formula; symmetry; case; method; remark; result
SrSnO3/LaScO3 grown on Ba0.5Ca0.5TiO3(001); -; -; an ML model of a dielectric-dependent hybrid + SOC; this method failed a lab check; Ec(LaScO3) - Ec(SrSnO3) 2.39 eV
VB2C2; P63/mmc; -; ML-r2SCAN; -; bulk elastic modulus 293 GPa
Lu2NiFeO6 (lutetium nickel iron oxide); P2_1/c, No. 14; -; ML-r²SCAN+U; -; bulk elastic modulus 194 GPa
ZnCr2O4 (100)/BaSnO3 (100) heterointerface; -; -; ML-r²SCAN+rVV10 with HSE06 band edges; -; Ev(ZnCr2O4) - Ev(BaSnO3) 0.13 eV
Sr2GaN2; R-3m; -; ML-r²SCAN+rVV10; -; predicted energy band gap 0.00 eV
Pr2MgNiO6 (praseodymium magnesium nickel oxide); R-3, No. 148; O interstitial (O_i), at the chemical potential limit most favorable to the defect; ML-r²SCAN with HSE06 band edges; further charges may be stable; defect formation energy at mid-gap 3.42 eV
Bi2Al10S17O2; P2_1/m, No. 11; -; ML-r2SCAN; -; predicted energy band gap 1.36 eV
I-42m Cu2HgGeS4(110) on Cmcm Al2TiO5(011); -; -; ML-r²SCAN+rVV10; this method failed a lab check; work of separation 0.54 J/m^2
TaV2Al intermetallic; P4/mmm, No. 123; -; ML-r2SCAN; -; bulk elastic modulus 142 GPa
NiBi2/SiGe (110) Schottky contact; -; -; ML-r²SCAN with HSE06 band edges; this method failed a lab check; ΦBn 0.75 eV
UFe7Zn2 intermetallic; C2/m, No. 12; (100) surface plane; ML-RPBE; -; Ead of O using RPBE -1.30 eV
CuAl2 (110) on top of YScO3 (001); -; -; ML-r²SCAN+rVV10; this method failed a lab check; work of separation 1.77 J/m^2
MgV2O6 (magnesium vanadium oxide); C2/m, No. 12; vacancy-mediated Mg self-diffusion, ion charge: 2, path: the easiest; ML-r²SCAN on a learned potential's paths; -; E_mig 1.00 eV
gold in copper at 400 K; -; -; ML-r2SCAN; -; ΔG_seg (bulk → GB) -0.34 eV
Fr2SnAs2 (francium tin arsenide); P6_3, No. 173; -; ML-r²SCAN+rVV10; -; average lattice thermal conductivity κL at 300 K without isotope scattering (Boltzmann transport equation, r2SCAN) 0.42 W m-1 K-1
VLu10CaLi11O23; P-1, No. 2; -; ML-r2SCAN; -; r2SCAN electronic dielectric constant 3.66
ZrK2Rb2Po4; I4_1/acd, No. 142; -; ML-G0W0 with spin-orbit coupling; -; predicted energy band gap 2.71 eV
Co6Nb2Ti4Si3As3; I-42d, No. 122; -; ML-r2SCAN; -; electron effective mass m* 1.79 mₑ
LaHf2GaN4; R-3m; (10-14) surface; an ML model of the study of adsorption in HSE06 (starting from r²SCAN's structures); -; H adsorption energy (HSE06) -0.50 eV
Cr2BaGe4S10; P4bm, No. 100; -; ML-r2SCAN; without LO-TO splitting; ω_max(Γ) 436 1/cm
AuSn/N-terminated diamond (100) Schottky contact; -; -; ML-r2SCAN; -; interface energy per unit area 3.75 J/m^2
Ta/In2AsP (110) Schottky contact; -; -; ML-r2SCAN; -; interface energy per unit area -0.19 J/m^2
Sr2SiO4; Pnma; -; ML-r2SCAN; -; average lattice thermal conductivity κL at 300 K without isotope scattering (Boltzmann transport equation, r2SCAN) 4.2 W m-1 K-1
Cs3Ga2AlTe6 (cesium gallium aluminum telluride); I-4m2, No. 119; -; ML-r²SCAN+rVV10; -; bulk elastic modulus 23.3 GPa
Sr2NdTaO6 (strontium neodymium tantalum oxide); Pc, No. 7; (010) surface plane; ML-r2SCAN; 4f levels left out; ionization energy 5.61 eV
amorphous silicon-arsenic-antimony-sulfur (7 at.% Si, 24 at.% As, 6 at.% Sb and 63 at.% S); -; -; ML-HSE06; a learned potential made the glass; predicted E_gap (excl. tail states) 2.79 eV
lithium in copper at 750 K; -; -; ML-r2SCAN; -; ΔG_seg (bulk → GB) -0.23 eV
In0.6875Al0.3125As/In0.1875Al0.625Ga0.1875As0.25Sb0.75 on AlAs0.125Sb0.875(001); -; -; ML-HSE06 + SOC; this method failed a lab check; Ev(In0.6875Al0.3125As) - Ev(In0.1875Al0.625Ga0.1875As0.25Sb0.75) -0.30 eV
RhAl4Ge (rhodium aluminum germanide); I4_1/amd, No. 141; -; ML-r²SCAN, from the Fermi surface; -; mean plasma energy ħω_p 4.78 eV
KTa0.5Sb0.5O3/Ba0.5Sr0.5HfO3 on BaSnO3(001); -; -; an ML model of a dielectric-dependent hybrid + SOC; this method failed a lab check; Ev(KTa0.5Sb0.5O3) - Ev(Ba0.5Sr0.5HfO3) 0.12 eV
film of YB6 (111) on AlNbO4 (001); -; -; ML-r²SCAN+rVV10 with HSE06 band edges; this method failed a lab check; ΦBn 0.41 eV
a-MgSrON (47.7 at.% Mg, 5.3 at.% Sr, 34.7 at.% O and 12.2 at.% N); -; -; ML-r²SCAN+rVV10; a learned potential made the glass; elastic modulus (E) 105 GPa